Compound & Space group & Theory & Highest plasma frequency [eV] \\
\hline
Sn$_{6}$ScSe$_{2}$ & P$\bar{6}$2m & ML-DFT (r2SCAN) & 4.54 \\
MoSbO$_{2}$ & R$\bar{3}$m & ML-r2SCAN+U & 7.30 \\
Sc$_{2}$Al$_{3}$Fe$_{7}$Co$_{9}$ & P3m1 & ML-DFT (r2SCAN) & 3.80 \\
Pd$_{8}$Al$_{2}$N & Immm & ML-DFT (r2SCAN) & 4.33 \\
LiZnGa & P$\bar{6}$m2 & ML-DFT (r2SCAN) & 6.99 \\
La$_{8}$Sn$_{3}$S$_{5}$ & P$\bar{4}$2m & ML-r2SCAN+rVV10 & 2.90 \\
ZnNbIr$_{6}$ & P$\bar{4}$2m & ML-DFT (r2SCAN) & 5.28 \\
RbCuZrTeS$_{2}$ & Cmcm & ML-r2SCAN+rVV10 & 0.59 \\
V$_{2}$Rh$_{3}$Ir$_{3}$ & Amm2 & ML-DFT (r2SCAN) & 4.95 \\
Sr$_{4}$Zn$_{3}$Ga$_{8}$Rh$_{3}$Au$_{2}$ & Cm & ML-r2SCAN+rVV10 & 4.52 \\
Zr$_{2}$Pt$_{3}$Sn$_{5}$ & Cmc2$_{1}$ & ML-DFT (r2SCAN) & 2.59 \\
Ba$_{3}$Pd$_{4}$Ni$_{2}$ & C2/m & ML-DFT (r2SCAN) & 2.46 \\
Sr$_{3}$Ga & Cmcm & ML-DFT (r2SCAN) & 2.22 \\
TiZnPt4 & P-3m1 & ML-DFT (r2SCAN) & 5.46 \\
Na$_{3}$V$_{8}$Pd$_{3}$Pt$_{2}$ & I4/mmm & ML-DFT (r2SCAN) & 2.92 \\
Y$_{4}$Rh$_{3}$Ga & Pmm2 & ML-DFT (r2SCAN) & 3.40 \\
NiRhRu$_{2}$ & Pmm2 & ML-DFT (r2SCAN) & 6.41 \\
Sc4PdBiAl2 & R-3m & ML-DFT (r2SCAN) & 3.07 \\
Pr$_{10}$Ni$_{5}$Sn$_{7}$Bi & P4$_{2}$/mmc & ML-DFT (r2SCAN) & 2.44 \\
Hf$_{2}$Cu$_{2}$Sn & P4/mbm & ML-DFT (r2SCAN) & 2.96 \\
YIn$_{5}$NiPdPt$_{6}$ & P2/m & ML-DFT (r2SCAN) & 5.08 \\
Y$_{8}$RuZn$_{2}$ & C2/m & ML-DFT (r2SCAN) & 2.14 \\
BaGa2AuZn & Imm2 & ML-DFT (r2SCAN) & 5.15 \\
Al$_{3}$Ga$_{6}$Cu$_{3}$GePt$_{2}$ & Cm & ML-DFT (r2SCAN) & 6.43 \\
LaTi$_{3}$Ga$_{3}$B$_{4}$ & Pm & ML-DFT (r2SCAN) & 3.80 \\
Sc3TiRu4 & Cm & ML-DFT (r2SCAN) & 5.88 \\
La$_{3}$Ag$_{4}$Pd$_{4}$ & Immm & ML-DFT (r2SCAN) & 3.85 \\
Rh$_{8}$Mg & I4/mmm & ML-DFT (r2SCAN) & 4.91 \\
Y$_{3}$Se$_{2}$S & P6$_{3}$/mmc & ML-DFT (r2SCAN) & 3.81 \\
ScCu2Zn4 & I4/mmm & ML-DFT (r2SCAN) & 5.41 \\
MgIn$_{4}$Ni & C2/m & ML-DFT (r2SCAN) & 6.38 \\
Mg$_{2}$Pt$_{2}$Ge & C2/c & ML-DFT (r2SCAN) & 5.58 \\